According to ML-r²SCAN+U, the (010) surface of K2Na3InO4 (Pnnm) (from the bulk band edges) has an E_vac − E_VBM of 3.3 eV.
According to ML-r²SCAN+rVV10, the (11-20) surface of TiTa2O7 (P63/mmc) has a surface energy per unit area of 0.9 J/m².